# Machine-learning estimates (not calculations)

Within ML-DFT (r2SCAN), TaCoRhPd (space group Pmmm) (remark: probably metallic, and in good metals electrons carry most of the heat) is found to have a minimal lattice thermal conductivity (k<sub>min</sub>) of 1.11 W m-1 K-1.